Crystal  Space group  Theory  Result
Ca7YIn28Os2Rh14  R-3  ML-r2SCAN  unscreened plasma frequency 2.38 eV
NaTl  P4/mmm  ML-r2SCAN  unscreened plasma frequency 7.21 eV
MgZrMn12Ga2Si10  C2  ML-r2SCAN  unscreened plasma frequency 1.43 eV
Mo3Cr3B4  R-3c  ML-r2SCAN  unscreened plasma frequency 2.79 eV
Zr$_3$Fe$_8$Si  Amm2  ML-r2SCAN  unscreened plasma frequency 2.37 eV
TiNbVIn  P4/mmm  ML-r2SCAN  unscreened plasma frequency 2.89 eV
BaMgPdBi2  P21/m  ML-r2SCAN+rVV10  unscreened plasma frequency 3.27 eV
ScNiPdSbAs  P4/nmm  ML-r2SCAN  unscreened plasma frequency 3.58 eV
W2CoP3  C2/m  ML-r2SCAN  unscreened plasma frequency 2.68 eV
Cu6TlSe  Cmcm  ML-r2SCAN  unscreened plasma frequency ω$_p$ from the r²SCAN functional 4.34 eV
Zr$_2$Co  P-42m  ML-r2SCAN  unscreened plasma frequency 2.24 eV
Co$_2$Ni$_6$Ir  C2/m  ML-r2SCAN  unscreened plasma frequency 4.90 eV
Pd4Sn  P-1  ML-r2SCAN, from the Fermi surface  ⟨ħω_p⟩ 5.45 eV
FeNi  P4/mmm  ML-r2SCAN  unscreened plasma frequency 7.27 eV
Au$_5$ZnGa$_2$  Immm  ML-r2SCAN  unscreened plasma frequency 6.83 eV
Sc$_8$AsSe$_3$Te$_4$  R-3m  ML-r2SCAN  unscreened plasma frequency 2.81 eV
Ba$_2$CuSn$_6$  Amm2  ML-r2SCAN  unscreened plasma frequency 4.11 eV
Pt$_{11}$Ge$_6$  C222  ML-r2SCAN  unscreened plasma frequency 3.33 eV
Mg$_2$Al$_5$ZnPt$_2$  P-4  ML-r2SCAN  unscreened plasma frequency 4.49 eV
CrFePt4Ga2  P4/mmm  ML-r2SCAN, from the Fermi surface  ⟨ħω_p⟩ 3.90 eV
Y$_6$As$_3$P$_2$S  C2/m  ML-r2SCAN+rVV10  unscreened plasma frequency 3.40 eV
ZrNb$_3$PdRh$_2$W  P4/mmm  ML-r2SCAN  unscreened plasma frequency 5.00 eV
ZrTi4Pt2RhN2  P4/mmm  ML-r2SCAN  unscreened plasma frequency 3.53 eV
YHfTiIr2  I-4m2  ML-r2SCAN  unscreened plasma frequency 3.28 eV